These calculated values have been blurred a little, so none is exact

With approximate hybrid DFT (HSE06), we obtain for As on N's site next to Li on Ga's site in wurtzite GaN (P63mc) (remark: As_N–Li_Ga(+2) can rearrange into a lower defect; As_N–Li_Ga(+2) has rearranged away from the named sites; As_N–Li_Ga can rearrange into a lower defect) a pair binding energy for As_{N}^• + Li_{Ga}^• → (As_{N}-Li_{Ga})^•• (> 0 is attractive) of 4.12 eV. With approximate hybrid DFT (HSE06), we obtain for C on B's site next to a vacancy of N in BN (F-43m) (remark: C_B–v_N can rearrange into a lower defect; v_N can rearrange into a lower defect) a pair binding energy for Fermi energy at the valence band edge (> 0 is attractive) of -1.66 eV.